Estimated by a model fitted to DFT

Pnma ZrGe(001) on Fm-3m Rh(100); ML-r2SCAN+rVV10; work of separation 4.18 J/m²
Immm Sr2PdO3(001) on Fm-3m Li2S(111); ML-r2SCAN+rVV10; work of separation 0.92 J/m²
Pnma NiGe(001) on R-3m Ba2NF(0001); ML-r2SCAN+rVV10 (remark: this method failed a lab check: work of separation); work of separation 0.78 J/m²
lithium selenide (110)/RbTbSe₂ (101̄4); ML-r2SCAN+rVV10; work of separation 0.51 J/m²
1T'-MoTe₂ (001)/FeAl₆ (100); ML-r2SCAN+rVV10; work of separation 0.77 J/m²
hafnium monosilicide (111) (FeB type) with a cobalt (0001) overlayer; ML-r2SCAN+rVV10 (remark: this method has passed no lab check, and failed one on pairs that react); work of separation 3.64 J/m²
triiron aluminide (100)/titanium disulfide (0001); ML-r2SCAN+rVV10 (remark: this method failed a lab check: work of separation); work of separation 2.46 J/m²
Ta-terminated ditantalum boride (001) (CuAl2 type) with a cadmium (0001) overlayer; ML-r2SCAN+rVV10 (remark: this method has passed no lab check, and failed one on pairs that react); work of separation 2.6 J/m²
divanadium carbide (010)/cadmium (0001); ML-r2SCAN+rVV10; work of separation 2.04 J/m²
palladium monotelluride (101̄0)/BaNbO₃ (100); ML-r2SCAN+rVV10; work of separation 1.24 J/m²
Imma Zn2SnO4(101) [spinel (111)] on Fm-3m HfO2(111); ML-r2SCAN+rVV10; work of separation 0.89 J/m²
HfW₂ (111)/molybdenum disilicide (110); ML-r2SCAN+rVV10; work of separation 4.9 J/m²
P42/mnm Ti2N(110) on P63/mmc Al5C3N(0001); ML-r2SCAN+rVV10 (remark: this method failed a lab check: work of separation); work of separation 2.59 J/m²
Cu(001) on GaN(11−20) (wurtzite structure); ML-r2SCAN+rVV10 (remark: this method failed its lab check); work of separation 1.87 J/m²
Sr₃P₄ (010)/scandium oxysulfide (0001); ML-r2SCAN+rVV10; work of separation 0.65 J/m²
iron palladium (101)/PtIn₂ (110); ML-r2SCAN+rVV10; work of separation 2.51 J/m²